# Values estimated by a neural network for real and hypothetical materials (not simulated directly)

* La3Ag3B2Pt8 (P-3m1), (0001) slab: ML-r2SCAN work function 3.91 eV
* Sr3SnO(110)/scandium monosilicide (111) stack: ML-r²SCAN+rVV10 (remark: this method failed a lab check) work of separation 0.88 J/m²
* monolayer SnSe2 on ZrN(100): ML-r²SCAN+rVV10 with HSE06 band edges (remark: this method failed a lab check) n-SBH 0.00 eV
* NbCrN/silicon(110) interface: ML-r2SCAN interface energy per unit area 0.49 J/m²
* LiNaBr6 (P-1): ML-r²SCAN+rVV10 m_h* 1.86 m_0
* Si3As4 (P-43m): ML-r2SCAN CBM effective mass 0.34 m_0
* amorphous SiO2/HfO2 with an oxide layer of 50% Ge and 50% Ga: ML-r2SCAN (remark: a learned potential made the glass; this method failed a lab check; the HfO2 is largely crystalline) change in threshold voltage 0.061 V
* melt-quenched amorphous Co67Ta17Sc16 (at.%): ML-r2SCAN (remark: a learned potential made the glass) formation energy 0.00 eV atom⁻¹
* Ca2ZnGe2OS6 (P-421m), (201) slab, from the bulk band edges: ML-HSE06 VBM depth below vacuum 7.06 eV
* ZrSc7Ti16 (P-62m): ML-r2SCAN formation energy 0.10 eV atom⁻¹
* CaTb2O4 (I-42d): ML-HSE06 (remark: 4f levels left out) predicted band gap 5.69 eV
* Ba2YO3 (I4mm), (112) surface: ML-PBEsol work function 2.46 eV
* Mn2Cr5SbO12 (P-3m1): ML-r2SCAN CBM effective mass 2.19 m_0
* amorphous Sb38H62 at 1.882 g/cm³: ML-r²SCAN+rVV10 (remark: a learned potential made the glass) formation energy 0.15 eV atom⁻¹
* AgIn5 (P4/mmm): ML-r2SCAN predicted band gap 0.00 eV
* amorphous Ge27Sb14S59: ML-r²SCAN+D3 (remark: a learned potential made the glass) formation energy -0.23 eV atom⁻¹
* glassy Ta2O5–BaO–Ga2O3 (37 mol% Ta2O5, 51.9 mol% BaO, 11.1 mol% Ga2O3): ML-r2SCAN (remark: a learned potential made the glass) static relative permittivity 14.3
* CaY2Ga6 (P2/c): ML-r²SCAN, quasi-harmonic to first order r2SCAN-calculated average linear thermal expansivity at T = 300 K 13.8 ppm/K
* ZnSc5GaAl4O16 (P21/m), (011) slab: ML-r2SCAN surface energy σ 1.45 J/m²
* LuOI (2L): ML-r²SCAN+rVV10 (remark: this method failed a lab check) work of separation 0.265 J/m²
* La3AgGeS7 (P63): ML-r2SCAN (remark: without LO-TO splitting) maximum zone-center phonon frequency (no LO-TO splitting) 416 cm⁻¹
* LiLaO2 (Pnma): ML-r2SCAN (remark: without LO-TO splitting) maximum zone-center phonon frequency (no LO-TO splitting) 625 cm⁻¹
* Ba3Se2O9 (R-3c): ML-r2SCAN high-frequency dielectric constant 3.42
* Sr3SiO5 (P4/ncc), (211) slab, from the bulk band edges: ML-r2SCAN VBM depth below vacuum 3.59 eV